1. rhombohedral GaMo4S8, F-on-Ga substitution: ML-r²SCAN with HSE06 band edges (remark: further charges may be stable) trap level Et − Ev (+1/0) 0.37 eV
2. ZrSe3 (space group P21/m), Cl on Se's site: ML-DD-RSH-CAM (remark: further charges may be stable) trap level Et − Ev (+1/0) 1.06 eV
3. monoclinic CsP2RbSn2 (space group P21/m, No. 11), P interstitial: ML-HSE (remark: further charges may be stable) trap level Et − Ev (+1/0) 0.40 eV
4. hexagonal BaGeO6Te (space group P-6c2, No. 188), H-on-Te substitution: ML-r²SCAN with HSE06 band edges (remark: further charges may be stable) trap level Et − Ev (+1/0) 2.00 eV
5. orthorhombic scandium sesquitelluride (Sc2Te3) (space group Fddd, No. 70), Zr-on-Sc substitution: ML-HSE (remark: further charges may be stable) trap level Et − Ev (+1/0) 0.56 eV
6. Sc2SeS2 (space group Immm), Co on Sc's site: ML-r²SCAN with HSE06 band edges (remark: further charges may be stable) trap level Et − Ev (+1/0) 0.20 eV
7. monoclinic Ba2LiN4Re (space group P21/m, No. 11), La-on-Ba substitution: ML-r²SCAN with HSE06 band edges (remark: further charges may be stable) trap level Et − Ev (+1/0) 2.76 eV
8. ZrSnS3 (space group Pnma), Zn on Sn's site: ML-r²SCAN+rVV10 with HSE06 band edges (remark: further charges may be stable) trap level Et − Ev (+1/0) 0.01 eV
9. hexagonal zinc monosulfide (ZnS) (space group P63mc, No. 186), Fe-on-Zn substitution: ML-HSE (remark: further charges may be stable) trap level Et − Ev (+1/0) 0.73 eV
10. CsAsS2 (space group Pbca), S vacancy: ML-DD-RSH-CAM (remark: further charges may be stable) trap level Et − Ev (+1/0) 1.30 eV
11. YScO3 (space group P63cm), Mn on Sc's site: ML-HSE (remark: further charges may be stable) trap level Et − Ev (+1/0) 1.12 eV
12. monoclinic trilithium niobate (Li3NbO4) (space group C2/c, No. 15), O vacancy: ML-DD-RSH-CAM (remark: further charges may be stable) trap level Et − Ev (+1/0) 5.39 eV
13. trigonal O6PdTeZr (space group P312, No. 149), Te interstitial: ML-HSE (remark: further charges may be stable) trap level Et − Ev (+1/0) 2.19 eV
14. BaSiN2 (space group Cmce), Se on N's site: ML-r²SCAN with HSE06 band edges (remark: further charges may be stable) trap level Et − Ev (+1/0) 3.25 eV
15. cubic Al3GaSb4 (space group P-43m, No. 215), Be-on-Al substitution: ML-HSE (remark: further charges may be stable) trap level Et − Ev (+1/0) 0.01 eV
16. Ca(SH)2 (space group P-3m1), Li on Ca's site: ML-r²SCAN+rVV10 with HSE06 band edges (remark: further charges may be stable) trap level Et − Ev (+1/0) 0.72 eV
17. Mg3ZnO4 (space group Pm-3m), F on O's site: ML-HSE (remark: further charges may be stable) trap level Et − Ev (+1/0) 4.15 eV
18. monoclinic strontium pyroniobate (Sr2Nb2O7) (space group C2/m, No. 12), W-on-Nb substitution: ML-DD-RSH-CAM (remark: further charges may be stable) trap level Et − Ev (+1/0) 5.60 eV
19. Sr3Al2O6 (space group R3c), Al on O's site: ML-r²SCAN with HSE06 band edges (remark: further charges may be stable) trap level Et − Ev (+1/0) 3.83 eV
20. tetragonal CZSiS (Cu2ZnSiS4) (space group I-42m, No. 121), Li-on-Zn substitution: ML-HSE (remark: further charges may be stable) trap level Et − Ev (+1/0) 0.01 eV
21. Ba3As14 (space group P21/c), Se on As's site: ML-r²SCAN+rVV10 with HSE06 band edges (remark: further charges may be stable) trap level Et − Ev (+1/0) 1.06 eV
22. Mg2SiO4 (space group Cmc21), Li on Mg's site: ML-DD-RSH-CAM (remark: further charges may be stable) trap level Et − Ev (+1/0) 1.29 eV
23. cubic gallium monoarsenide (GaAs) (space group F-43m, No. 216), O-on-As substitution: ML-HSE (remark: further charges may be stable) trap level Et − Ev (+1/0) 0.75 eV
24. monoclinic K3O3SV (space group P21/m, No. 11), Si-on-vanadium substitution: ML-r²SCAN with HSE06 band edges (remark: further charges may be stable) trap level Et − Ev (+1/0) 0.57 eV